Machine-learning estimates, not calculations

According to estimated r2SCAN+rVV10, a ZrRu(111) [Pm3̄m]/W(111) [Pm3̄n] stack has a work of separation per unit area of 5.37 J m-2.

At the estimated r2SCAN+rVV10 level, an YAg(110) [Pm3̄m]/Cd(101̄1) [P6₃/mmc] stack shows a work of separation per unit area of 2.03 J m-2.

At the estimated r2SCAN+rVV10 level, P-43m Cu3VSe4(110) on Pm-3m ScF3(110) shows a work of separation per unit area of 0.54 J m-2.

According to estimated r2SCAN+rVV10, a TiAl₃(001) [I4/mmm]/Sr₄P₂O(001) [I4/mmm] stack (remark: this method failed a lab check: work of separation) has a work of separation per unit area of 1.02 J m-2.

At the estimated r2SCAN+rVV10 level, Ni(111) deposited on Li₂SiO₃(100) (remark: this method failed a lab check: a work of adhesion's change between two substrates) shows an interface separation energy of 0.63 J m-2.

According to estimated r2SCAN+rVV10, Pmmn CuTe(001) on Fm-3m TiN(100) has a work of separation per unit area of 0.74 J m-2.

According to estimated r2SCAN+rVV10, an InTe(100) [Fm3̄m]/Zr₂Ni(110) [I4/mcm] stack has a work of separation per unit area of 2.46 J m-2.

At the estimated r2SCAN+rVV10 level, a SrTa₂O₆(101) [Pnma]/BaNb₂O₆(001) [C222₁] stack shows a work of separation per unit area of 1.54 J m-2.

At the estimated r2SCAN+rVV10 level, Pa-3 PdAs2(111) on P63/mmc Ta2AlC(0001) shows a work of separation per unit area of 3.74 J m-2.

According to estimated r2SCAN+rVV10, a HfH₂(101) [I4/mmm]/Ta₃B₂(110) [P4/mbm] stack has a work of separation per unit area of 3.88 J m-2.

According to estimated r2SCAN+rVV10, an YAg(110) [Pm3̄m]/CuTe(001) [Pmmn] stack has a work of separation per unit area of 1.47 J m-2.

At the estimated r2SCAN+rVV10 level, Pm-3m HoMg(110) on R-3m GaGeTe(0001) (remark: this method failed a lab check: work of separation) shows a work of separation per unit area of 1.11 J m-2.

According to estimated r2SCAN+rVV10, an IrO₂(110) [P4₂/mnm]/MnAl(001) [P4/mmm] stack has a work of separation per unit area of 4.34 J m-2.

At the estimated r2SCAN+rVV10 level, a Li(100) [Im3̄m]/Ta₅Si₃(110) [I4/mcm] stack shows a work of separation per unit area of 2.42 J m-2.

According to estimated r2SCAN+rVV10, a Cu₂GeTe₃(010) [Imm2]/Ti₂AlN(0001) [P6₃/mmc] stack has a work of separation per unit area of 2.77 J m-2.

According to estimated r2SCAN+rVV10, Pb(111) deposited on CaSnO₃(001) (remark: this method failed a lab check: a work of adhesion's change between two substrates) has an interface separation energy of 0.82 J m-2.